Surrogate-model predictions

| Compound | Method | Remark | Work of separation [J/m2] |
|---|---|---|---|
| Pnma ZrPtGe(100) on Fd-3m LaRu2(100) | surrogate r2SCAN+rVV10 | - | 3.7 |
| In(101) on a BaO(001) substrate | surrogate r2SCAN+rVV10 | this method failed a lab check: a work of adhesion's change between two substrates | 0.7 |
| Pnnm FeSe2(101) on Pm-3m KMnF3(100) | surrogate r2SCAN+rVV10 | - | 0.6 |
| NiSb(10$\bar{1}$0)/TmMg(110) | surrogate r2SCAN+rVV10 | - | 2.8 |
| Zr$_{5}$Te$_{4}$(110)/Ti$_{2}$O(0001) | surrogate r2SCAN+rVV10 | - | 2.3 |
| Bi(01$\bar{1}$2)/RuSi(110) | surrogate r2SCAN+rVV10 | this method failed a lab check: work of separation | 1.8 |
| Ni$_{2}$B(101)/InBr(010) | surrogate r2SCAN+rVV10 | this method failed a lab check: work of separation | 1.3 |
| TaSb$_{2}$(20$\bar{1}$)/P$_{2}$O$_{5}$(100) | surrogate r2SCAN+rVV10 | this method failed a lab check: work of separation | 0.1 |
| MnSb(10$\bar{1}$0)/CuMnAs(001) | surrogate r2SCAN+rVV10 | - | 2.1 |
| ErNiSb(110)/CaNb$_{2}$O$_{6}$(010) | surrogate r2SCAN+rVV10 | - | 1.2 |
| PtSb(10$\bar{1}$1)/VB(010) | surrogate r2SCAN+rVV10 | - | 3.9 |
| CuCl(111)A/Nd$_{2}$O$_{3}$(0001) | surrogate r2SCAN+rVV10 | - | 0.6 |